# ML estimates for possibly hypothetical materials (not simulated directly)

Task: estimate the ML-r²SCAN+rVV10 result for C7H4Cu2O6 [I-42m, no. 121].
Answer: me* 8.9 m_0

Task: estimate the ML-r2SCAN result for a-(SiO2)0.806(MgO)0.173(In2O3)0.02 (remark: a learned potential made the glass).
Answer: εs 5.06

Q: What does an ML model of a learned potential give for a-La0.62Si0.38O0.863N0.552?
A: The mass per unit volume is 5.28 g/cc.

Task: estimate the ML-HSE06 with spin–orbit coupling result for the In0.6875Al0.0625Ga0.25P/Hg0.1875Zn0.8125S0.6875Se0.125Te0.1875 heterojunction, coherently strained to (001)-oriented Si (remark: this method failed a lab check).
Answer: valence-band offset (In0.6875Al0.0625Ga0.25P minus Hg0.1875Zn0.8125S0.6875Se0.125Te0.1875) 0.27 eV

Q: What does ML-r2SCAN give for Ba3Ti on top of amorphous ZrO2, with 4.5 O/nm² at the interface (remark: a learned potential made the glass; this method failed a lab check)?
A: The effective gate work function φm,eff is 3.45 eV.

Task: estimate the ML-r2SCAN result for a neutral O vacancy in CuGeO3 [R-3] (O-rich).
Answer: energy of formation 3.42 eV

Q: What does ML-r2SCAN give for a-(SiO2)0.671(Y2O3)0.156(SrO)0.173 (remark: a learned potential made the glass)?
A: The εs is 8.9.

Q: What does ML-r2SCAN give for Au7In2La [Cmmm, no. 65]?
A: The Drude plasma energy ħΩ_p is 4.70 eV.

Q: What does ML-r²SCAN+rVV10 give for a-(SnO2)0.79(TiO2)0.14(WO3)0.07 (remark: a learned potential made the glass)?
A: The E-modulus is 120 GPa.

Task: estimate the ML-HSE06 result for a-Si34As24Te42 (at.%) (remark: a learned potential made the glass).
Answer: predicted gap without tail states 1.69 eV

Q: What does ML-HSE06 with spin–orbit coupling give for the InxGa1−xAs (x = 0.8125)/In0.6875Al0.125Ga0.1875As heterojunction, coherently strained to (001)-oriented InP (remark: this method failed a lab check)?
A: The conduction-band offset (In0.6875Al0.125Ga0.1875As minus In0.8125Ga0.1875As) is 0.18 eV.

Q: What does ML-r²SCAN+rVV10 give for the TiMgO3(02-21) surface [R-3, no. 148]?
A: The ionisation energy is 7.11 eV.

Q: What does ML-r²SCAN+rVV10 with HSE06 band edges give for I4/mcm TiSb2(110) on I-42d AgInSe2(110) (remark: this method failed a lab check)?
A: The n-type barrier height is -0.21 eV.

Q: What does ML-r²SCAN+rVV10 give for Tl3CeRb3Se8 [R-3m, no. 166]?
A: The effective hole mass is 1.53 m_0.

Q: What does ML-BEEF-vdW, on RPBE's structures give for the BiPd6Co(100) surface [P4/nmm, no. 129]?
A: The BEEF-vdW hydrogen adsorption energy E_ads is -0.33 eV.

Q: What does ML-r²SCAN+rVV10 give for paired Sb-on-S and S-on-Sb antisites in Mn2SbS2 [P6_3/mmc, no. 194] (charge: 0)?
A: The antisite pair formation energy (nearby sites) is 1.57 eV.

Task: estimate the ML-r²SCAN with HSE06 band edges result for HfSi2/GaN(10-10) (remark: this method failed a lab check).
Answer: n-type barrier height 0.61 eV

Task: estimate the ML-r2SCAN result for Hf5Pt6 [I4/mmm, no. 139].
Answer: bulk modulus 196 GPa

Q: What does ML-r2SCAN give for amorphous S50Sc50 oxynitride with 23% N (remark: a learned potential made the glass)?
A: The formation energy per atom (ΔEf) is -2.49 eV atom⁻¹.

Q: What does ML-r2SCAN give for TiNa3KO4 [Pnma, no. 62]?
A: The E_form is -2.29 eV atom⁻¹.

Task: estimate the ML-r2SCAN result for the NbHfSe(101) surface [Pnma, no. 62].
Answer: workfunction 3.72 eV

Task: estimate the ML-r²SCAN+D3 result for a-Ge20Si11S69 (at.%) (remark: a learned potential made the glass).
Answer: formation energy per atom (ΔEf) -0.37 eV atom⁻¹

Task: estimate the ML-r²SCAN with HSE06 band edges result for an Al-on-Si substitution in ZnSiAs2 [I-42d, no. 122] (remark: further charges may be stable).
Answer: (-/0) acceptor level above the valence band 0.03 eV

Task: estimate the ML-r2SCAN result for the ZnCuAuSiTe4(100) surface [I-4, no. 82].
Answer: surface energy γ 0.40 J m-2

Task: estimate the ML model of the study of adsorption in HSE06 (starting from r²SCAN's structures) result for the (130) surface of Sc4AsS4 [I4/m].
Answer: E_ads of CO (HSE06) -0.67 eV

Task: estimate the ML-r2SCAN result for a neutral Ag vacancy in Nb4Ag2O11 [Imm2, no. 44] (Ag-rich).
Answer: energy of formation 0.93 eV

Q: What does an ML model of a dielectric-dependent hybrid with spin–orbit coupling give for the PbSnO3/Y0.5Bi0.5Ga0.75Lu0.25O3 heterojunction, coherently strained to (001)-oriented PrScO3 (remark: this method failed a lab check)?
A: The conduction-band offset (Y0.5Bi0.5Ga0.75Lu0.25O3 minus PbSnO3) is 1.36 eV.

Task: estimate the ML-HSE06 result for the NaSb3F10(10-10) surface [P6_3, no. 173] (from the bulk band edges).
Answer: ionisation energy 8.37 eV

Task: estimate the ML-r²SCAN+rVV10 with HSE06 band edges result for F-43m GaP(110) on Fm-3m KF(100).
Answer: valence-band offset (GaP minus KF) 3.63 eV

Q: What does ML-r²SCAN+rVV10 give for a-(ZrO2)0.857(Al2O3)0.109(In2O3)0.034 (remark: a learned potential made the glass)?
A: The formation energy per atom (E_form) is -3.50 eV atom⁻¹.

Task: estimate the ML-r²SCAN+rVV10 result for the La2Te(100) surface [Pnma, no. 62].
Answer: workfunction 3.11 eV

Q: What does ML-r²SCAN+rVV10 give for a-Si78N10C8H4 (density 2.535 g/cm³) (remark: a learned potential made the glass)?
A: The E-modulus is 141 GPa.